Crystal; Space group; Functional; Workfunction [eV]
(001) tetragonal CaRhSn surface; P4/nmm, No. 129; ML-r²SCAN+rVV10; 2.7